Within ML-r²SCAN+U, monoclinic MgCa₂TeO₆ [C2/m] is found to have a hole mass of 2.3 m_e.

A vacant O site (VO) in monoclinic C₁₂H₈N₂O₄S [C2/c] (optimal growth conditions for forming the defect) was studied in ML-r²SCAN with HSE06 band edges (remark: further charges may be stable), where its formation energy with Fermi level in mid gap equals 0.7 eV.

amorphous La66Ag18Si16 oxide was studied in ML-DFT-r2SCAN (remark: a learned potential made the glass), where its predicted gap with tail states equals 3.4 eV.

YC₂ on InGaAs₂(001) was studied in ML-DFT-r2SCAN, where its interface energy equals -0.3 J/m².

the Sr₀.₅Pb₀.₅Sn₀.₇₅Ti₀.₂₅O₃/Bi₀.₅Y₀.₅ScO₃ interface on KNbO₃(001) was studied in an ML model of a dielectric-dependent hybrid+SOC (remark: this method failed a lab check), where its hole barrier from the first layer into the second equals -0.3 eV.

Within an ML model of a dielectric-dependent hybrid+SOC, La0.5Y0.5Sc0.75Lu0.25O3/KTaO3 on PbZrO3(001) (remark: this method failed a lab check) is found to have a hole barrier from the first layer into the second of 0.0 eV.

Within ML-DFT-PBEsol, a (112)-oriented orthorhombic VNbB₄ surface [Immm] is found to have a surface energy of 2.4 J/m².

Within ML-DFT-r2SCAN, the (210) surface of AcYNb2O2N4 [Pmc21] is found to have a surface energy of 1.3 J/m².

NbAs(001)/AlAs(100) was studied in ML-r²SCAN+rVV10 with HSE06 band edges (remark: this method failed a lab check), where its electron barrier equals 1.1 eV.

orthorhombic ScGeNbO₆ [Pbcn] was studied in ML-DFT-r2SCAN, where its predicted band gap equals 3.4 eV.

Within ML-DFT-r2SCAN, a-SiO₂/a-HfO₂ (oxide layer: 50% Nd + 50% Y) (remark: a learned potential made the glass; this method failed a lab check; the HfO2 is largely crystalline) is found to have a threshold shift of -0.50 V.

the AuIr/a-SiO₂ interface was studied in ML-DFT-r2SCAN (remark: a learned potential made the glass), where its unrelaxed work of separation equals 0.1 J/m².

Va_P migration in orthorhombic LiVO₅P [Pnma] (ion charge: 2, path: the easiest) was studied in ML-r²SCAN+U on a learned potential's paths, where its migration barrier equals 2.7 eV.

Within ML-r²SCAN+U, monoclinic Ru₂CoSr₆O₁₂ [C2/m] is found to have a hole mass of 5 m_e.

Ta4CTe8 [Pbam] was studied in ML-r²SCAN+rVV10, where its plasma frequency equals 1.4 eV.

the Ga₀.₈₇₅In₀.₁₂₅Sb/GaP₀.₄₃₇₅As₀.₅₆₂₅ interface on GaAs(001) was studied in ML-HSE06+SOC (remark: this method failed a lab check), where its hole barrier from the first layer into the second equals 1.3 eV.